ML-r²SCAN+rVV10 predicts that CuAu (101)/InAs (110) (remark: this method failed a lab check) has a work of separation of 1.34 J m-2. ML-r²SCAN+rVV10 gives LaMg3 (111)/CaMg2N2 (0001) (remark: this method failed a lab check) a work of separation of 1.20 J m-2. ML-r²SCAN+rVV10 gives Fm-3m NbN(100) on Pm-3m ScF3(110) (remark: this method failed a lab check) a work of separation of 0.98 J m-2. ML-r²SCAN+rVV10 predicts that Nb21S8 (110)/rhombohedral BaTiO3 (11-20) (remark: this method failed a lab check) has a work of separation of 2.09 J m-2. ML-r²SCAN+rVV10 gives Li (100)/KBr (110) (remark: this method failed a lab check) a work of separation of 0.25 J m-2. ML-r²SCAN+rVV10 predicts that AlN (10-10)/Ba3As2O8 (0001) (remark: this method failed a lab check) has a work of separation of 1.15 J m-2. ML-r²SCAN+rVV10 gives GeAsSe (001)/AuBr (001) (remark: this method failed a lab check) a work of separation of 0.19 J m-2. ML-r²SCAN+rVV10 predicts that Ba2CaWO6 (101)/GeAsSe (001) (remark: this method failed a lab check) has a work of separation of 0.39 J m-2. ML-r²SCAN+rVV10 gives Y2Ge2O7 (001)/Bi4Te3 (10-14) (remark: this method failed a lab check) a work of separation of 0.57 J m-2. ML-r²SCAN+rVV10 predicts that ThSe (100)/Fe3Al (110) (remark: this method failed a lab check) has a work of separation of 2.17 J m-2. ML-r²SCAN+rVV10 predicts that Cu2SiS3 (010)/Cu (100) (remark: this method failed a lab check) has a work of separation of 1.66 J m-2. ML-r²SCAN+rVV10 gives AlInAs2 (112) [zincblende (110)]/NbRuSb (110) (remark: this method failed a lab check) a work of separation of 2.15 J m-2. ML-r²SCAN+rVV10 predicts that ScPO4 (100)/SnO2 (100) (remark: this method failed a lab check) has a work of separation of 1.25 J m-2. ML-r²SCAN+rVV10 predicts that Au (111)/CaAg (010), fit 2 (remark: this method failed a lab check) has a work of separation of 2.18 J m-2. ML-r²SCAN+rVV10 predicts that BaCO3 (001)/Si (111), fit 4 (remark: this method failed a lab check) has a work of separation of 0.61 J m-2. ML-r²SCAN+rVV10 gives monoclinic Al2O3 (100)/Mg2Si (110) (remark: this method failed a lab check) a work of separation of 0.50 J m-2.